Surrogate-model predictions

According to estimated HSE06, As on O's site next to Ga on O's site in A-type La2O3 has a binding energy (positive if they attract) (As_O(-1) + Ga_O(0) → As_O–Ga_O(-1)) of 1.27 eV. According to ML-r2SCAN, interstitial Ag carrying total charge +1 in GaN [P63mc] (wurtzite) has a long-range migration barrier of 0.79 eV.